Estimates, from a fitted model

Moreover, P6322 Ni9U5Ca6O30 has an ML-estimated volume per atom of 12.4 Å³ per atom.